# Output of a DFT surrogate for materials that may not exist (not calculations)

Q: What does ML-r²SCAN+U give for ordered Ca0.5Sr0.5F2 (#121)?
A: The effective mass of holes is 5.2 m_e.

Q: What does ML-r²SCAN+U+rVV10 give for Mn3SiCBrO4 (C2/m)?
A: The effective mass of holes is 7.7 m_e.

Task: estimate the ML-DFT-r2SCAN result for Na3ZnF5 (I4/mcm).
Answer: effective mass of holes 4.5 m_e

Q: What does ML-r²SCAN+U give for Tl2(PO4)3 (#38)?
A: The effective mass of holes is 6.9 m_e.

Q: What does ML-r²SCAN+rVV10 give for SrCaPbBr6 (#102)?
A: The effective mass of holes is 1.83 m_e.

Task: estimate the ML-DFT-r2SCAN result for YK2BiSe4 (#10).
Answer: effective mass of holes 0.87 m_e

Task: estimate the ML-r²SCAN, averaged at 300 K, over all directions result for Ho3Ac(OH)12 (P-6).
Answer: mean hole effective mass mh* 3.3 m_e

Q: What does ML-r²SCAN+rVV10 give for Mn6V5Sn4S15 (P-1)?
A: The effective mass of holes is 3.02 m_e.

Q: What does ML-DFT-r2SCAN give for Lu3Mg2CrS8 (#166)?
A: The effective mass of holes is 1.58 m_e.

Task: estimate the ML-r²SCAN+rVV10 result for VPS4 (#2).
Answer: effective mass of holes 5.5 m_e

Q: What does ML-r²SCAN+rVV10 give for C6H18Cl8O6S2 (#2)?
A: The effective mass of holes is 11.2 m_e.

Task: estimate the ML-r²SCAN+rVV10 result for Ca3Mg3Te2O12 (#38).
Answer: effective mass of holes 4.8 m_e

Q: What does ML-r²SCAN+rVV10 give for C14H10O6Ce (#12)?
A: The effective mass of holes is 6.9 m_e.

Task: estimate the ML-DFT-r2SCAN result for Nb2Si2O8(TeO4) (#9).
Answer: effective mass of holes 4.7 m_e

Q: What does ML-DFT-r2SCAN give for RaV2Cd2SiO14F2 (#2)?
A: The effective mass of holes is 11.4 m_e.

Q: What does ML-DFT-r2SCAN give for rubidium perchlorate (#216)?
A: The effective mass of holes is 7.1 m_e.

Q: What does ML-r²SCAN+rVV10 give for NaAsSeS (Pm)?
A: The effective mass of holes is 0.55 m_e.

Q: What does ML-DFT-r2SCAN give for Fr3Sr3CaTl3Po4O15 (Pm)?
A: The effective mass of holes is 1.08 m_e.

Task: estimate the ML-DFT-r2SCAN result for Be3(SeO3)2Cl2 (C2/m).
Answer: effective mass of holes 3.4 m_e

Q: What does ML-r²SCAN+rVV10 give for Cs20AgH9Br12 (#12)?
A: The effective mass of holes is 15.6 m_e.

Q: What does ML-r²SCAN+rVV10 give for CH5ClNO3PZn (#14)?
A: The effective mass of holes is 9.3 m_e.

Task: estimate the ML-DFT-r2SCAN result for Tl2BaAs2O7 (I4/mmm).
Answer: effective mass of holes 1.47 m_e

Task: estimate the ML-DFT-r2SCAN result for Ba2Zn2ClF7 (P21/m).
Answer: effective mass of holes 3.21 m_e

Task: estimate the ML-r²SCAN+rVV10 result for Rb3Cs3CaBr8 (#166).
Answer: effective mass of holes 7.0 m_e

Task: estimate the ML-r²SCAN+rVV10 result for C4F17B11 (#11).
Answer: effective mass of holes 8.5 m_e

Q: What does ML-DFT-r2SCAN give for NaCs2PS4 (I-42m)?
A: The effective mass of holes is 2.70 m_e.

Q: What does ML-r²SCAN+rVV10 give for CuKIBr3 (#1)?
A: The effective mass of holes is 1.69 m_e.

Task: estimate the ML-DFT-r2SCAN result for Rb3Ge2O4 (#63).
Answer: effective mass of holes 2.42 m_e

Q: What does ML-DFT-r2SCAN give for MgSiO3 (Cmme)?
A: The effective mass of holes is 2.82 m_e.

Task: estimate the ML-r²SCAN+rVV10 result for Tl2PdBr6 (I-43m).
Answer: effective mass of holes 1.91 m_e

Q: What does ML-r²SCAN+rVV10 give for C18H30Cl2N6O8 (P-1)?
A: The effective mass of holes is 12.3 m_e.

Q: What does ML-r²SCAN+U give for Rb2Cr2SnO6 (#187)?
A: The effective mass of holes is 8.8 m_e.